ML-hybrid DFT (HSE06) predicts that Ba(NH3)2As2 [P-1] has a predicted E_gap of 1.85 eV.
ML-hybrid DFT (HSE06) gives Ba7ZnNb4V4O24 [P1, No. 1] a predicted E_gap of 2.11 eV.